# Neural-network predictions

crystal, theory, remark, E-modulus [GPa]
non-crystalline Ge₀.₅₆Sb₀.₁₆S₀.₂₈, ML-r2SCAN+rVV10, a learned potential made the glass, 49.9
amorphous Si67K24Mg9 oxide, ML-r2SCAN+rVV10, a learned potential made the glass, 46.9
amorphous Hf47Si31Y22 oxynitride with 24% N, ML-r2SCAN+rVV10, a learned potential made the glass, 129
amorphous Si52Zr28Al16Ti4 oxide, ML-r2SCAN+rVV10, a learned potential made the glass, 83
non-crystalline Al₀.₅₈Ta₀.₄₂O₁.₉₂, ML-r2SCAN+rVV10, a learned potential made the glass, 119
"non-crystalline silicon boron aluminum oxynitride (B/(Si+B+Al) = 0.37, Al/(Si+B+Al) = 0.04, N/(N+O) = 0.18)", ML-r2SCAN+rVV10, a learned potential made the glass, 68
non-crystalline Sb₀.₂₇Te₀.₁₈S₀.₅₅, ML-r2SCAN+rVV10, a learned potential made the glass, 19.9
a-Cu₀.₆₄Co₀.₀₅B₀.₁P₀.₂₁, ML-r2SCAN, a learned potential made the glass; the modulus is about 15% above a fully relaxed glass's, 91